| crystal | space group | system | functional | remark | result |
|---|---|---|---|---|---|
| Se0.5As0.26S0.24 glass | - | - | ML-r²SCAN+rVV10 | a learned potential made the glass | volumetric mass density 3.8 g/cm³ |
| AlAs0.0625P0.9375/Al0.5625Ga0.4375P on GaAs(001) | - | - | ML-HSE06+SOC | this method failed a lab check | CBO (second layer relative to the first layer) 0.2 eV |
| bilayer CaPSe3 | - | - | ML-r²SCAN+rVV10 | this method failed a lab check | separation energy per unit area 0.21 J m-2 |
| Se0.68Ge0.18Te0.14 glass | - | - | ML-r²SCAN+rVV10 | a learned potential made the glass | Young's modulus E 14 GPa |
| Al0.74Sc0.2Ga0.04Sr0.02O1.49 glass | - | - | ML-r²SCAN | a learned potential made the glass | E_form -3.2 eV/atom |
| MgTa6O16 | Pm | - | ML-HSE | - | predicted electronic band gap 4.3 eV |
| monoclinic Na4FeO3 | Cc, No. 9 | - | ML-r²SCAN+U and HSE06 | - | static dielectric constant 8 |
| monoclinic Ir6Ge | P2_1/m, No. 11 | Ir_i diffusion, path: the easiest | ML-r²SCAN on a learned potential's paths | - | barrier height for migration 1.0 eV |
| orthorhombic Y3Co3Ru | Cmcm, No. 63 | (001) face | ML-r²SCAN | - | electron work function 3.2 eV |
| Ni3Sn4 (001)/SrIn2P2 (10-10), fit 4 | - | - | ML-r²SCAN+rVV10 with HSE06 band edges | this method failed a lab check | n-type Schottky barrier height 1.3 eV |
| calcium oxide (100)/beryllium oxide (10-10) stack | - | - | ML-r²SCAN+rVV10 with HSE06 band edges | - | VBO (film relative to the substrate) 1.5 eV |
| Cs2K3Na3Mg4Ge4 | P1 | - | ML-r²SCAN | - | conduction-band effective mass 0.3 m_e |
| tetragonal Zn2SnS4 | I-42m, No. 121 | (101) face | ML-r²SCAN | - | surface energy per unit area 0.5 J m-2 |
| orthorhombic Cs2ZrTe3 | Cmcm, No. 63 | - | ML-r²SCAN+rVV10 | - | m_h 0.5 m_e |
| cubic AgCd2InSe4 | P2_13, No. 198 | H_i, in the growth that favours it most | ML-r²SCAN+rVV10 with HSE06 band edges | further charges may be stable | energy of defect formation with the Fermi level at the gap centre 1.2 eV |
| triclinic Cu(HSeO3)2 | P-1, No. 2 | - | ML-r²SCAN and r²SCAN+rVV10 | - | static dielectric constant 6.4 |
| Si0.44Al0.43Ti0.13O1.78 glass | - | - | ML-r²SCAN | a learned potential made the glass | E_form -3.0 eV/atom |
| orthorhombic Ir8CoSi2 | Immm, No. 71 | - | ML-r²SCAN | - | predicted electronic band gap 0.0 eV |
| tetragonal Ca8Cu2Ge3Au3 | P4/nmm, No. 129 | (101) face | ML-r²SCAN | - | surface energy per unit area 0.8 J m-2 |
| triclinic Hf3Ti2PRuC5 | P1, No. 1 | interchange of one Ru atom and one Hf atom, charge: 0 | ML-r²SCAN | - | energy required to interchange two atoms on nearby lattice sites 1.7 eV |
| Y2ZrCu9 | R-3 | Cu and Zr on each other's sites, charge: 0 | ML-r²SCAN | - | energy required to interchange two atoms on nearby lattice sites 1.1 eV |
| TiNbB4 | P6/mmm | neutral B vacancy, B-rich | ML-r²SCAN | - | energy of formation 1.3 eV |
| Sr2Zn4In3Ge | P-4m2 | - | ML-r²SCAN | - | predicted electronic band gap 0.0 eV |
| triclinic PdAuF5 | P-1, No. 2 | - | ML-HSE | - | predicted electronic band gap 1.9 eV |
| tetragonal Nb7V2O10 | P4/mmm, No. 123 | - | ML-r²SCAN+U | - | compression modulus 225 GPa |
| Rh | - | isolated Mn impurity | ML-r²SCAN | - | enthalpy of dissolution of the solute from its elemental form -0.8 eV |
| a-SiO2/a-HfO2 (oxide layer: 75% Dy + 25% Ce) | - | - | ML-r²SCAN | a learned potential made the glass; this method failed a lab check; the HfO2 is largely crystalline | V_t shift -0.44 V |
| Pb(001) on YF3(010) (β-YF3 structure) | - | - | ML-r²SCAN+rVV10 with HSE06 band edges | - | n-type Schottky barrier height 3.5 eV |
| SrAl2O4 | Fd-3m | - | ML-PBE0 | without LO-TO splitting | highest-frequency Γ mode without LO–TO splitting 784 1/cm |
| iron/AlGaN2 (10-10) interface | - | - | ML-r²SCAN with HSE06 band edges | this method failed a lab check | n-type Schottky barrier height 1.9 eV |
| amorphous Nb43Hf29Mg28 oxide | - | - | ML-r²SCAN+rVV10 | a learned potential made the glass | volumetric mass density 5.8 g/cm³ |
| MgSn2O5 | Cmcm | Mn on Mg's site, in the growth that favours it most | ML-r²SCAN with HSE06 band edges | further charges may be stable | energy of defect formation with the Fermi level at the gap centre -1.0 eV |